Estimates, from a fitted model

For each compound: ML-estimated band gap [electron volts]; ML-estimated melting temperature [K]; ML-estimated bulk modulus [GPa]; ML-estimated formation enthalpy [eV/atom]; ML-estimated Debye temperature [kelvin]
Ga6Ge3Te2O10 = 2.64 1290 51 -1.7 300
Sr2Nb0.1Sb1.9S3O2 = 2.21 1184 38 -1.7 230
La3AsBr2O5 = 4.12 1599 69 -3.0 280
YbMg2P2 = 1.27 1815 63 -1.1 380
Zn2SiSe4 = 2.96 1315 49 -0.76 260
S0.85O0.15 = 2.66 358 9 -0.25 190
Ba2GeTe4 = 1.07 1284 23 -1.2 140
In0.58Ga1.42HgSe4 = 1.84 1140 38 -0.60 190
Na8TiAs4 = 0.81 1055 27 -0.64 270
Cu0.92Mg0.08O = 1.54 1402 130 -0.9 360
LaN5Zr3 = 1.65 2376 170 -1.8 520
Ba2NbCu2S5 (C2/m) = 1.44 1430 51 -1.5 270
Mo0.7W0.3S2 = 1.99 1531 54 -1.0 290
Fe2Ti4O11 = 2.13 1817 180 -2.8 620
Cs9Bi13O24 = 2.89 1029 24 -1.4 150
Sn0.15Ge0.85 = 0.40 848 71 0.02 320
Sn3ZnNb2O9 (Pm-3m) = 2.54 1270 78 -2.1 320
OS = 3.51 289 9 -0.9 210
In0.56Ga0.3As0.44P0.7 = 1.15 1100 64 -0.33 280
Rb2SnBr3Cl2.4F0.6 = 3.08 705 13 -1.6 140
InAg1.75V1.15Sb4.6Se11 = 0.78 897 38 -0.36 170
K3La3As2S11 = 2.73 1128 27 -1.5 220
HfO3Pt = 2.25 2031 230 -2.3 380
NiAuS2 = 0.58 1153 90 -0.30 230
Rb2BaGeSe4 (I-42m) = 2.74 1171 21 -1.3 160
GeTe0.9S0.1 = 0.68 839 36 -0.22 210
As0.2P0.8I3 = 2.13 399 9 -0.14 100
Fe2ZnS3 = 1.15 1453 63 -0.68 300
Cs0.94Rb0.06Te2O6 = 1.33 1293 100 -1.3 320
Al2Se0.1O2.9 = 6.99 2013 210 -3.4 880
Lu0.25Au0.75F3 = 3.23 629 23 -1.9 170
SmNbBa2Te6 = 0.39 1481 40 -1.4 170